formula, symmetry, system, functional, remark, result
La2O5Pb, Pnma, -, ML-r2SCAN+U, -, formation energy -2.79 eV per atom
MgTa7O12, R3, (11-20) surface, ML-r2SCAN, -, work function 4.30 eV
Ba4O9Ta2, Cmcm, "Y dopant on a Ba site, in the growth environment that most promotes this defect", ML-r2SCAN with HSE06 band edges, further charges may be stable, formation energy with Fermi level in mid gap -0.49 eV
N2PtY2, I4/mmm, -, ML-r2SCAN, -, predicted band gap 0.00 eV
CaCd3I4In4O24, P-1, -, ML-r2SCAN, -, mean electron effective mass 0.33 electron masses
"Co-Ni-P glass (17 at.% Ni and 13 at.% P, balance Co)", -, -, ML-r2SCAN, a learned potential made the glass, density 8.41 g/cm³
"amorphous Sb-Ag-Se-Si (32 at.% Ag, 20 at.% Se and 7 at.% Si, balance Sb)", -, -, ML-r2SCAN+rVV10, a learned potential made the glass, density 6.72 g/cm³
amorphous Ge61S26Se13, -, -, ML-r2SCAN+rVV10, a learned potential made the glass, density 4.33 g/cm³
BrHfI2, C2/m, -, ML-r2SCAN, -, predicted band gap 0.49 eV
amorphous aluminum indium zirconium tin oxide (Al0.51In0.23Zr0.15Sn0.11O1.63), -, -, ML-r2SCAN, a learned potential made the glass, static dielectric constant 13.0
Fe5B6C6Se2S3N12, P1, -, ML-HSE06, -, predicted band gap 1.36 eV
Ga7Gd24O48Sb, Cm, "Sb monovacancy, in the growth environment that most promotes this defect", ML-r2SCAN with HSE06 band edges, further charges may be stable, formation energy with Fermi level in mid gap 0.96 eV